orthorhombic Ti₅RuIr₆ (Immm, no. 71) / ML-DFT (r2SCAN) / plasma frequency: 3.5 eV
cubic Y₂Tc₂O₇ (Fd-3m, no. 227) / ML-hybrid DFT (HSE06) / predicted band-gap energy: 2.8 eV
monoclinic ordered CsBr₀.₅Cl₂.₅ (P2₁/m, no. 11) / ML-r²SCAN+rVV10 / electron effective mass m*: 2.4 m0
tetragonal MgTe₂O₅ (P4₂/nbc, no. 133) / ML-r²SCAN+rVV10 / average LTC at 300 K excluding isotope scattering, from r2SCAN Boltzmann transport calculations: 3 W m⁻¹ K⁻¹
orthorhombic LiThNpO₆ (Pbcn, no. 60) / ML-DFT (r2SCAN) / predicted band-gap energy: 1.4 eV
a-SiO₂/a-HfO₂ heterostructure with a ternary oxide interlayer of 75 cation% Pa and 25 cation% Ti / ML-DFT (r2SCAN) (remark: a learned potential made the glass; this method failed a lab check; the HfO2 is largely crystalline) / threshold voltage shift: -0.18 V
MgNiGe (I4/mmm), (110) surface / ML-DFT (r2SCAN) / surface energy γ: 1.1 J/m^2
Al in Ir at 400 K / ML-DFT (r2SCAN) / free energy of solute segregation to grain boundaries: -0.3 eV
Cs5K7W7Au4I43 (P1) / ML-DFT (r2SCAN) / predicted band-gap energy: 0.2 eV
non-crystalline Hf₂₁.₁Ta₅.₅Si₅.₈O₆₇.₆ / ML-r²SCAN with HSE06's shift (remark: a learned potential made the glass; this method failed a lab check) / predicted optical gap E_opt from Tauc extrapolation: 5.1 eV
Pm-3m ThTe(110) on Fd-3m Ge(100), fit 3 / ML-r²SCAN+rVV10 with HSE06 band edges (remark: this method failed a lab check) / n-type barrier height: 0.6 eV
hexagonal ScB₄Si₂ (P-6, no. 174), (11-21) surface / ML-RPBE / RPBE adsorption energy of CH₃: 0.0 eV
rhombohedral Mg₁₀Zr₁₈Ga₄Cu₃Au₂ (R3m, no. 160), (11-20) surface / ML-DFT (r2SCAN) / surface energy γ: 1.5 J/m^2
EuSi₂/AlGaN₂ (0001) stack / ML-r²SCAN with HSE06 band edges (remark: this method failed a lab check) / n-type barrier height: 0.9 eV
CuGaSe₂ (101) covered by CdO (100) / ML-r²SCAN+rVV10 with HSE06 band edges / ΔE_v (CdO relative to CuGaSe₂): -1.0 eV
amorphous Ni59Si22Mg19 / ML-DFT (r2SCAN) (remark: a learned potential made the glass) / density: 6.1 g/cc
hexagonal Nb₇Ru₆Si₈ (P6/m, no. 175), (21-31) surface / ML-DFT (r2SCAN) / surface energy γ: 2.4 J/m^2
triclinic MgMn₂MoO₆ (P-1, no. 2) / ML-r²SCAN+U / hole mass: 5 m0
LuInN2 (R-3m), neutral N vacancy, N-rich / ML-DFT (r2SCAN) / defect formation enthalpy ΔH_f: 2.7 eV
orthorhombic ErPd₂Ge (Pnma, no. 62) / ML-DFT (PBEsol) / bulk resistivity at room temperature: 70 uOhm cm
triclinic Na₄Y₃Sc₂BiTe₈S₃ (P-1, no. 2), aluminum-for-sodium substitution / ML-hybrid DFT (HSE06) (remark: further charges may be stable) / transition level ε(+1/0) measured from the VBM: 1.5 eV
interface of GaSb with CdSe, coherently strained to (001)-oriented InP / ML-HSE06 + spin-orbit coupling (remark: this method failed a lab check) / ΔE_c (CdSe relative to GaSb): -0.9 eV
monoclinic C₁₅H₁₄O₄S (C2/m, no. 12) / ML-r²SCAN+rVV10 / predicted band-gap energy: 3.2 eV
monoclinic cadmium pyroarsenate (C2/m, no. 12), (11-1) surface, from the bulk band edges / ML-DFT (r2SCAN) / valence band maximum below the vacuum level: 7.8 eV